# Properties predicted by machine learning for known or invented materials

## amorphous B0.5Si0.5O0.39N0.91 on 4H-SiC
ML-r2SCAN with hybrid band edges results
remark: a learned potential made the glass; this method failed a lab check
electron barrier: 2.5 eV